ML-r2SCAN+rVV10 predicts that Bi2Zn9Te6 (I213) has a volume of 27.4 Å³ per atom.

ML-r²SCAN predicts that Ti₅SbP₂ (I4/mcm, #140) has a cohesive energy of 5.17 eV/atom.

ML-r2SCAN+rVV10 predicts that the ZrSi₂(010)/AgGaTe₂(110) interface has a shortest distance across of 2.59 Å.

ML-r2SCAN shifted to the HSE06 gap gives Tl₂TaPaHfBa₃O₁₁ (Fm3̄m, #225) a refractive index at long wavelengths of 2.15.

ML-r2SCAN shifted to the HSE06 gap + SOC gives Lu21Cu2MoSe7O27 (P-1) a birefringence at long wavelengths of 0.133.

ML-r²SCAN predicts that La₂Sb₄RhIr (Amm2, #38) has an interband ε2 (1 eV) of 25.0.

ML-r²SCAN gives Au₂IrCoSc₆ (Imma, #74) a lowest plasma frequency of 1.66 eV.

ML-r2SCAN+U and PBEsol+U predicts that PuU₃K₄O₁₂ (C2/m, #12) has a strongest infrared line of 474 cm-1.

ML-HSE predicts that LiRbSO₄ (P2₁/c, #14) has a refractive index of 1.480.

ML-r²SCAN predicts that SiTaCoRu (P4mm, #99) has a colour CIELAB (L*) of 75.5.

ML-HSE gives Tm at the Cd position in BeCd₃S₄ (P4̄3m, #215) (remark: further charges may be stable; 4f levels left out) a transition level below conduction band (+1/0) of 0.04 eV.

ML-r²SCAN predicts that Sn₆Co₈HfBa₃ (P6₃/mmc, #194) has a Poisson ratio of 0.277.